# Learned estimates of DFT results for real and hypothetical materials (not first-principles results)

Q: What does ML-r2SCAN+rVV10 with HSE06 band edges give for P63/mmc Ru(0001) on P4/mmm K2PtCl4(001) (remark: this method failed a lab check)?
A: The electron barrier is 2.32 eV.

Task: estimate the ML-r2SCAN+rVV10 with HSE06 band edges result for Pnnm OsP2 (101) covered by Fm-3m TiC (100) (remark: this method failed a lab check).
Answer: electron barrier 0.50 eV

Q: What does ML-r2SCAN+rVV10 with HSE06 band edges give for P63/mmc InSe (0001) covered by Im-3m Fe (110) (remark: this method failed a lab check)?
A: The electron barrier is 0.44 eV.

Task: estimate the ML-r2SCAN+rVV10 with HSE06 band edges result for Fm-3m SnTe (100) covered by Fm-3m NbN (100), lattice match 4 (remark: this method failed a lab check).
Answer: electron barrier -0.04 eV

Task: estimate the ML-r2SCAN+rVV10 with HSE06 band edges result for F-43m BAs (110) covered by P4/mmm FeNi (001) (remark: this method failed a lab check).
Answer: electron barrier 1.26 eV

Task: estimate the ML-r2SCAN+rVV10 with HSE06 band edges result for F-43m GaP (111)B covered by Fm-3m HfC (100) (remark: this method failed a lab check).
Answer: electron barrier 1.64 eV

Task: estimate the ML-r2SCAN+rVV10 with HSE06 band edges result for Pnma Cs2S (101) covered by P-6m2 LiPd (10-10) (remark: this method failed a lab check).
Answer: electron barrier 1.67 eV

Q: What does ML-r2SCAN+rVV10 with HSE06 band edges give for I41/a SrZnF4 (001) covered by Cmcm ScGe2 (010) (remark: this method failed a lab check)?
A: The electron barrier is 0.84 eV.

Q: What does ML-r2SCAN+rVV10 with HSE06 band edges give for P3221 SiO2 (10-10) covered by Pm-3m AuZn (110) (remark: this method failed a lab check)?
A: The electron barrier is 3.89 eV.

Task: estimate the ML-r2SCAN+rVV10 with HSE06 band edges result for Cmcm CaPtO3 (001) covered by P63/mmc Zn (10-10) (remark: this method failed a lab check).
Answer: electron barrier 1.44 eV

Q: What does ML-r2SCAN+rVV10 with HSE06 band edges give for R-3m MgB9N (10-11) covered by Pm-3m VRh3 (111) (remark: this method failed a lab check)?
A: The electron barrier is 1.17 eV.

Q: What does ML-r2SCAN+rVV10 with HSE06 band edges give for P63cm YInO3 (10-10) covered by Pm-3m NiAl (111) (remark: this method failed a lab check)?
A: The electron barrier is 0.21 eV.

Q: What does ML-r2SCAN+rVV10 with HSE06 band edges give for R-3m CuGaO2 (01-12) covered by Fm-3m LaH2 (111) (remark: this method failed a lab check)?
A: The electron barrier is 0.39 eV.

Task: estimate the ML-r2SCAN+rVV10 with HSE06 band edges result for P3121 GeO2 (10-11) covered by Fm-3m Au (100) (remark: this method failed a lab check).
Answer: electron barrier 2.05 eV

Q: What does ML-r2SCAN+rVV10 with HSE06 band edges give for Ia-3 Dy2O3 (110) covered by P-6m2 WN (0001) (remark: this method failed a lab check; 4f levels left out)?
A: The electron barrier is 1.50 eV.

Q: What does ML-r2SCAN+rVV10 with HSE06 band edges give for F-43m AlAs (111)A covered by P4/mmm TiAlN2 (001) [rock salt (100)] (remark: this method failed a lab check)?
A: The electron barrier is 0.67 eV.

Q: What does ML-r2SCAN+rVV10 with HSE06 band edges give for P-3m1 Ag2BaS2 (0001) covered by Im-3m Nb (110) (remark: this method failed a lab check)?
A: The electron barrier is 0.01 eV.

Task: estimate the ML-r2SCAN+rVV10 with HSE06 band edges result for Cmcm DyCl3 (010) covered by P6/mmm HfB2 (11-20) (remark: this method failed a lab check; 4f levels left out).
Answer: electron barrier 0.32 eV

Task: estimate the ML-r2SCAN+rVV10 with HSE06 band edges result for I-4 ZnAl2Te4 (100) covered by R-3m Bi (0001) (remark: this method failed a lab check).
Answer: electron barrier 0.69 eV

Q: What does ML-r2SCAN+rVV10 with HSE06 band edges give for Fm-3m PbS (111) covered by Fm-3m Ag (111) (remark: this method failed a lab check)?
A: The electron barrier is 0.15 eV.

Q: What does ML-r2SCAN+rVV10 with HSE06 band edges give for R-3m KLaTe2 (10-14) covered by P-3m1 HfTe2 (0001), lattice match 2 (remark: this method failed a lab check)?
A: The electron barrier is 1.79 eV.

Q: What does ML-r2SCAN+rVV10 with HSE06 band edges give for F-43m SiC (100) covered by P63/mmc Ti3Al (10-10) (remark: this method failed a lab check)?
A: The electron barrier is 0.26 eV.

Task: estimate the ML-r2SCAN+rVV10 with HSE06 band edges result for P63/mmc MoS2 (0001) covered by Pa-3 PdAs2 (100) (remark: this method failed a lab check).
Answer: electron barrier 0.69 eV

Task: estimate the ML-r2SCAN+rVV10 with HSE06 band edges result for Fm-3m Co(100) on Cmc21 Si2N2O(110) (remark: this method failed a lab check).
Answer: electron barrier 4.00 eV

Task: estimate the ML-r2SCAN+rVV10 with HSE06 band edges result for Fm-3m NaF (100) covered by Fm-3m DyH2 (111) (remark: this method failed a lab check; 4f levels left out).
Answer: electron barrier 1.68 eV

Q: What does ML-r2SCAN+rVV10 with HSE06 band edges give for F-43m BAs (110) covered by Pmmn Cu3Al (100) (remark: this method failed a lab check)?
A: The electron barrier is 1.33 eV.

Q: What does ML-r2SCAN+rVV10 with HSE06 band edges give for P-3m1 ZrTe2(0001) on C2/c Nb2O5(100) (remark: this method failed a lab check)?
A: The electron barrier is 0.64 eV.

Q: What does ML-r2SCAN+rVV10 with HSE06 band edges give for Pbam Y4C5(100) on Fm-3m CaO(100) (remark: this method failed a lab check)?
A: The electron barrier is 1.45 eV.

Task: estimate the ML-r2SCAN+rVV10 with HSE06 band edges result for P-3m1 TiS2 (0001) covered by P21/m NbSe3 (001) (remark: this method failed a lab check).
Answer: electron barrier 0.29 eV

Q: What does ML-r2SCAN+rVV10 with HSE06 band edges give for P63mc MgTe (11-20) covered by C2/m Nb2Se (001) (remark: this method failed a lab check)?
A: The electron barrier is 1.35 eV.

Task: estimate the ML-r2SCAN+rVV10 with HSE06 band edges result for Pnma Ca2GeO4 (100) covered by Pm-3m PrMg (100) (remark: this method failed a lab check; 4f levels left out).
Answer: electron barrier 0.26 eV

Task: estimate the ML-r2SCAN+rVV10 with HSE06 band edges result for R-3m NaN3 (11-20) covered by Fm-3m Pt (100) (remark: this method failed a lab check).
Answer: electron barrier 2.90 eV